Approximate values from a learned model for known or invented materials (not first-principles results)

Q: What does ML-r²SCAN give for the (01-15) surface of MoCrAl3Si [R3m]?
A: The surface energy is 1.6 J/m².

Q: What does ML-r²SCAN give for the (116) facet of orthorhombic Hf-Sc-Tc compound Hf2Sc9Tc [Pmma]?
A: The surface energy is 1.4 J/m².